A fitted model's guesses for possibly hypothetical materials (not first-principles results):

[ML-r2SCAN+SOC] Sc6WO12 in R-3: hole-band spin splitting = 0.00 meV
[ML-DFT-HSE06] Sr3O2(OH)2 in R-3m: predicted smallest direct gap = 4.98 eV
[ML-r2SCAN+rVV10 and r2SCAN] Sr2GeSb2 in Cmc2_1: maximum k_t² = 2.08 %
[ML-DFT-r2SCAN] Sr2Ti2O5 in P4_2/mmc: square root of the mean-square Fermi velocity = 3.12 ×10⁵ m/s
[ML-DFT-r2SCAN] Zr5B4 in P-6m2: ω_p,max = 3.86 eV
[ML-r2SCAN+rVV10] Hg2Zn5Br12 in P1: predicted smallest direct gap = 2.54 eV
[ML-r2SCAN+rVV10] Ba3SnO(111) on top of Co2MnSn(100): work function difference (Ba3SnO minus Co2MnSn) = -1.43 eV
[ML-DFT-r2SCAN] SrPb2AuF9 in P1: predicted lowest direct bandgap including spin-orbit interaction = 2.32 eV